Crystal, Method, Remark, Schottky barrier to the conduction band [eV]
Pm-3m MgAg(100) on F-43m GaAs(100), ML-r2SCAN+rVV10 with HSE06 band edges, this method failed a lab check, 0.76